Estimates, from a fitted model

# ML-estimated volume per atom V₀ [Å³/atom]; ML-estimated formation enthalpy per atom [eV/atom]; ML-estimated melting temperature T_m [K]
LuSiHgO4 13.07 -2.8 1529
LaPdHg intermetallic 23.4 -0.74 1278
ZrSc2H2O6 10.78 -3.1 1645
monoclinic HgLi(BS2)3 (Cc) 19.81 -0.57 804
ReSbO4 13.26 -1.6 1238
KAl3Sb3Ga3S14 24.1 -0.9 1043
rhombohedral ZnAsSe3 (R-3) 24.1 -0.35 817
TlBF6 (P41212) 13.80 -2.5 539
Pr0.05Tb0.95Bi2BrO4 17.33 -2.1 1450
rubidium strontium chromium oxide (Rb2SrCr2O8) 16.25 -2.3 1216
triclinic SbCS3NClF6 (P-1) 18.26 -1.1 352
GeTa4S4 18.83 -0.9 1865
orthorhombic rubidium tin arsenide (Rb5SnAs3) (Pnma) 36.8 -0.55 911
LiBeH5AgNF4 9.63 -1.6 539
KTaGe2O7 14.98 -2.4 1590
monoclinic Pr2H4Mo3O12 (C2/c) 12.37 -2.2 1232
Nd3O4 15.72 -3.7 2476
Sc2TeS2O10 13.97 -2.2 1170
monoclinic HY(WO4)2 (P2/c) 11.72 -2.5 1440
K3ScGe2O7 15.30 -2.5 1568
K7SrY2Sb15O30 18.61 -1.9 1030
Li2MgGaF7 10.87 -3.3 1085
calcium nickel arsenide (CaNi4As2) 14.46 -0.56 1392
Tb5Al17Si6Ru4 17.57 -0.62 1608